Values estimated by a neural network for possibly hypothetical materials (not simulated directly).

When AcLa<sub>2</sub>Na<sub>9</sub>S<sub>18</sub>Y<sub>6</sub> [No. 25] is calculated with ML-TASK, the estimated band gap is 3.40 eV.
We ran ML-r²SCAN+D3 on amorphous antimony-tellurium-selenium-sulfur (24 at.% Sb, 26 at.% Te, 13 at.% Se and 37 at.% S) (remark: a learned potential made the glass) and found that its estimated gap without tail states is 1.06 eV.
We ran ML-DFT-r2SCAN on the (112) surface of B<sub>3</sub>La<sub>2</sub>O<sub>9</sub>Y [No. 15] and found that its ionization potential is 6.17 eV.
We ran ML-DFT-HSE06 on AlScTe<sub>3</sub> [No. 36] and found that its estimated band gap is 1.36 eV.
We ran ML-r²SCAN+rVV10 on 2L-HfSeS<sub>3</sub> (remark: this method failed a lab check) and found that its work of separation is 0.287 J/m².
We ran ML-DFT-r2SCAN on F<sub>21</sub>Pt<sub>2</sub>TiY<sub>3</sub> [No. 38] and found that its hole mass is 13.2 m_e.
We ran ML-r²SCAN with HSE06 band edges on the point defect Al<sub>Si</sub> in wurtzite-stannite CZSiS (remark: further charges may be stable) and found that its transition level above valence band (0/-1) is 0.14 eV.
When amorphous Ta<sub>22.5</sub>Si<sub>7.1</sub>O<sub>70.4</sub> is calculated with ML-r²SCAN+rVV10 (remark: a learned potential made the glass), the formation energy is -3.00 eV/atom.
When C<sub>12</sub>H<sub>9</sub>ClN<sub>2</sub>Te [No. 2] is calculated with ML-r²SCAN+rVV10, the mean electron effective mass is 4.5 electron masses.
When the (011) surface of I<sub>2</sub>MgO<sub>8</sub> [No. 14] is calculated with ML-DFT-r2SCAN, the surface energy is 0.45 J/m².
We ran ML-r²SCAN with hybrid band edges on a-Al<sub>0.6</sub>Mn<sub>0.4</sub>O<sub>2.3</sub>/4H-SiC (remark: a learned potential made the glass; this method failed a lab check) and found that its electron barrier is 0.15 eV.
We ran ML-DFT-HSE06 on BaO<sub>6</sub>RbScW [No. 216] and found that its electronic permittivity is 4.44.